Surrogate-model predictions for possibly hypothetical materials (not simulated directly)

We ran ML-r2SCAN+rVV10 on Ba2SbBiP (space group No. 11) and found that its atomization energy per atom with SOC is 3.54 eV per atom.
We ran ML-r²SCAN on Pt2PdSr5 (space group No. 140) and found that its longitudinal sound velocity is 3.00 km/s.
We ran ML-r2SCAN+rVV10 on CsFeSb (space group P4/nmm) (at 300 K) and found that its median vg of heat-carrying phonons is 1.46 km/s.
We ran ML-r²SCAN on Al2PdNi (space group No. 123) and found that its transport spin polarisation is 16 %.
When Cr2SrS4 (space group No. 227) (temp. 300 K) is calculated with ML-r²SCAN, the percentage contribution of four-phonon processes to the scattering of heat-carrying phonons is 4.74.
We ran ML-r2SCAN+rVV10 on B12H8N2O4Pd (space group No. 14) and found that its ΔE to next CB is 0.01 eV.
We ran ML-HSE06 on VCoBaO5 (space group No. 2) and found that its predicted min. direct gap is 3.15 eV.
We ran ML-r²SCAN on Ba2LiNTe (space group No. 123) and found that its atomization energy per atom with SOC is 3.64 eV per atom.